Machine-learning estimates, not calculations

estimated r2SCAN+rVV10 predicts that the interface between Sc(0001) and WSi-terminated W5Si3-type W5Si3(110) (remark: this method has passed no lab check, and failed one on pairs that react) has a work of separation of 3.98 J/m².
estimated r2SCAN+rVV10 predicts that Pm-3m VIr3(100) on F-43m HfPdSn(100) (remark: this method failed a lab check: work of separation) has a work of separation of 4.25 J/m².
estimated r2SCAN+rVV10 predicts that a cubic TlBr(100)/rhombohedral BiI3(01-12) junction has a work of separation of 0.23 J/m².
estimated r2SCAN+rVV10 predicts that Pm-3m CoGa(110) on Pm-3m CsCl(100) (remark: this method failed a lab check: work of separation) has a work of separation of 0.43 J/m².
estimated r2SCAN+rVV10 predicts that a rhombohedral PdCoO2(01-15)/cubic Rb2TeCl6(100) junction (remark: this method failed a lab check: work of separation) has a work of separation of 0.59 J/m².
estimated r2SCAN+rVV10 predicts that a cubic AuZn(110)/tetragonal Ni3P(101) junction has a work of separation of 2.73 J/m².
estimated r2SCAN+rVV10 predicts that a tetragonal ZrAl3(001)/hexagonal Be(0001) junction has a work of separation of 2.64 J/m².
estimated r2SCAN+rVV10 predicts that Pnma Ni2Ge(100) on P4/mbm Nb3Si2(111) has a work of separation of 3.57 J/m².
estimated r2SCAN+rVV10 gives a cubic FeRh(110)/orthorhombic Te2SO7(110) junction (remark: this method failed a lab check: work of separation) a work of separation of 1.76 J/m².
estimated r2SCAN+rVV10 gives P63/mmc Hf(10-11) on Fm-3m SrS(100) (remark: this method failed a lab check: work of separation) a work of separation of 1.12 J/m².
estimated r2SCAN+rVV10 gives a cubic CoSi2(111)/hexagonal Tb(10-11) junction a work of separation of 3.63 J/m².
estimated r2SCAN+rVV10 gives a B1 ThSe(100)/tetragonal ZrS(001) junction a work of separation of 0.81 J/m².
estimated r2SCAN+rVV10 predicts that a tetragonal Ni2B(110)/trigonal La2O2S(0001) junction (remark: this method failed a lab check: work of separation) has a work of separation of 1.99 J/m².
estimated r2SCAN+rVV10 predicts that an orthorhombic GeSe(100)/hexagonal CdSe(10-10) junction has a work of separation of 0.35 J/m².
estimated r2SCAN+rVV10 predicts that a face-centered cubic Pt(100)/rhombohedral Ni3C(11-23) junction has a work of separation of 4.34 J/m².
estimated r2SCAN+rVV10 predicts that a rhombohedral Fe2O3(10-11)/hexagonal GaN(10-10) junction has a work of separation of 1.81 J/m².
estimated r2SCAN+rVV10 predicts that the interface between Al(001) and BaO-terminated cubic perovskite-type BaSnO3(001) (remark: this method failed a lab check: a work of adhesion's change between two substrates) has a work of separation of 1.08 J/m².
estimated r2SCAN+rVV10 predicts that an orthorhombic Y3TaO7(100)/cubic CdS(110) junction has a work of separation of 0.86 J/m².
estimated r2SCAN+rVV10 gives a cubic BaF2(110)/cubic SrS(100) junction a work of separation of 0.75 J/m².
estimated r2SCAN+rVV10 predicts that a tetragonal Nb3B2(110)/orthorhombic RuB2(100) junction has a work of separation of 4.55 J/m².
estimated r2SCAN+rVV10 predicts that Pnnm OsAs2(010) on Fd-3m ZnFe2O4(111) has a work of separation of 1.33 J/m².
estimated r2SCAN+rVV10 gives P-3m1 PdTe2(0001) on Fmmm Cs2P3(111) (remark: this method failed a lab check: work of separation) a work of separation of 0.43 J/m².
estimated r2SCAN+rVV10 predicts that a tetragonal Ta4N5(001)/cubic SrS(100) junction (remark: this method failed a lab check: work of separation) has a work of separation of 0.88 J/m².
estimated r2SCAN+rVV10 predicts that a tetragonal Sn(100)/cubic CaSe(100) junction (remark: this method failed a lab check: work of separation) has a work of separation of 0.45 J/m².